Neural-network predictions for known or invented materials (not calculations).

- Si2TeO6 (space group P-31m, trigonal): ML-r²SCAN formation enthalpy -2.16 eV/atom
- silicon carbide (11−20) (4H structure)–rhodium(111) interface: ML-r²SCAN+rVV10 (remark: this method failed a lab check) separation work 3.68 J/m2
- amorphous Ga23Si13Se64: an ML model of a learned potential density ρ 3.95 g/cc
- LaAgO2 (lanthanum silver oxide) (space group R-3m, rhombohedral): ML-HSE06 high-frequency dielectric constant ε_∞ 4.01
- amorphous tantalum-germanium-tellurium (10 at.% Ta, 50 at.% Ge and 40 at.% Te): ML-r²SCAN+rVV10 (remark: a learned potential made the glass) ΔE_f 0.01 eV/atom
- amorphous SiO2/HfO2 with an oxide layer of 50% Te and 50% Th: ML-r²SCAN (remark: a learned potential made the glass; this method failed a lab check; the HfO2 is largely crystalline) V_th shift -0.590 V
- Ca2HfTiAs4 (calcium hafnium titanium arsenide) (space group P-4m2, tetragonal): ML-r²SCAN+rVV10 shear elastic modulus 30.3 GPa
- Ca4CdS5 (calcium cadmium sulfide) (space group R3m, rhombohedral): ML-HSE06 formation enthalpy -1.83 eV/atom
- La0.5Y0.5Al0.25Sc0.75O3/bismuth scandate interface grown on SrHfO3(001): an ML model of a dielectric-dependent hybrid + spin-orbit coupling (remark: this method failed a lab check) conduction band offset (BiScO3 relative to La0.5Y0.5Al0.25Sc0.75O3) -1.93 eV
- LiPO3NH3 (space group P6_3, hexagonal), N-on-O antisite defect (N_O): ML-HSE06 (remark: further charges may be stable) (0/1−) level relative to the valence band maximum 2.29 eV
- LaGa2Si (lanthanum gallium silicide) (space group P6_222, hexagonal), (10-11) face: ML-r²SCAN work function φ 3.83 eV
- Y8Mg6Ir3I (space group P63/mcm): ML-r²SCAN Drude plasma frequency 1.95 eV
- amorphous Ge0.49Se0.36Sn0.15: ML-r²SCAN+rVV10 (remark: a learned potential made the glass) density ρ 5.24 g/cc
- cubic copper(I) iodide (110) with a SrPd2(100) overlayer: ML-r²SCAN+rVV10 (remark: this method failed a lab check) ideal work of separation (W_sep) 1.33 J/m2
- BaCaCeZrO6 (space group P-1, triclinic): ML-r²SCAN direction-averaged phonon thermal conductivity of the isotopically pure crystal at 300 K from the Boltzmann transport equation with r2SCAN 1.67 W m-1 K-1
- Sc2IrCuZn4 intermetallic (space group Amm2, orthorhombic): ML-r²SCAN shear elastic modulus 38.4 GPa
- beryllium aluminate (101) (olivine structure)–molybdenum(110) interface: ML-r²SCAN+rVV10 with HSE06 band edges barrier height Φ_Bn 4.16 eV
- Pb(001) on ScPO4(100) (zircon structure): ML-r²SCAN+rVV10 with HSE06 band edges barrier height Φ_Bn 1.75 eV
- beta-CuB4O7(010) slab: ML-r²SCAN+U E_surf 0.67 J/m2
- amorphous As0.39Ge0.38Se0.23: ML-r²SCAN with HSE06's shift (remark: a learned potential made the glass; this method failed a lab check) predicted Tauc optical gap 0.67 eV
- MgBeZrO4 (magnesium beryllium zirconium oxide) (space group Pnma, orthorhombic): ML-HSE06 predicted bandgap energy 5.79 eV
- zinc fluoride (100)/trigonal lanthanum oxide (0001) heterojunction, coincidence cell 3: ML-r²SCAN+rVV10 with HSE06 band edges valence band offset (ZnF2 relative to La2O3) -2.32 eV
- face-centered cubic Pt, dilute solid solution of niobium: ML-r²SCAN heat of solution ΔH_sol from the pure element -3.55 eV
- ZnSnF4 (space group C2/c): ML-rev-vdW-DF2 predicted bandgap energy 2.95 eV